## MgLi2SiS4 (I-4), (110) surface plane
ML-r2SCAN+rVV10 results
E_surf: 0.75 J/m^2

## Ir4RhY5 (P4/mmm), (210) surface plane
ML-DFT (r2SCAN) results
E_surf: 1.68 J/m^2

## Ru5SnHf3Pu2Se (Cm), (201) surface plane
ML-DFT (r2SCAN) results
E_surf: 1.61 J/m^2

## Nb2Co3Mo2 (R-3m), (10-11) surface
ML-DFT (r2SCAN) results
E_surf: 2.75 J/m^2

## Cu2ZnSiTe2Se2 (C2), (20-1) surface
ML-r2SCAN+rVV10 results
E_surf: 0.55 J/m^2

## Ga2NiLu (Cmcm), (010) surface plane
ML-DFT (r2SCAN) results
E_surf: 1.42 J/m^2

## B4As3P (P-43m), (310) surface plane
ML-r2SCAN+rVV10 results
E_surf: 2.10 J/m^2

## Pd3RhLa (I4mm), (101) surface plane
ML-DFT (r2SCAN) results
E_surf: 1.49 J/m^2

## Sr2Ga2Se5 (Pbca), (100) surface
ML-r2SCAN+rVV10 results
E_surf: 0.54 J/m^2

## InB15As8P8 (C2), (100) surface plane
ML-r2SCAN+rVV10 results
E_surf: 1.62 J/m^2

## Tl2Ag5BiSb2Se8 (R3), (0001) surface
ML-DFT (r2SCAN) results
E_surf: 0.22 J/m^2

## ZnCu8Sc3 (R3m), (0001) surface plane
ML-DFT (r2SCAN) results
E_surf: 1.57 J/m^2